compound	symmetry	system	functional	remark	result
Al2Ag2Ce (001)	P4/nmm	-	ML-r²SCAN	-	surface energy 1.3 J/m²
La6TeO12	P-4	interstitial O	ML-HSE	further charges may be stable	transition level above valence band (+1/0) 0.9 eV
V9Co3Ni4B18N18Cl32	Cm	-	ML-r2SCAN+rVV10	-	formation energy -1.4 eV per atom
HfCuTlS3	Pnma	neutral copper monovacancy (V_Cu), Cu-rich	ML-r2SCAN+rVV10	-	formation energy 0.6 eV